Estimated by a model fitted to DFT

Within surrogate HSE06, O on Ge's site next to interstitial N in diamond-cubic Ge (Fd-3m) (remark: shallow levels aren't counted) is found to have a trap level E_t − E_v (1+/0) of 0.43 eV.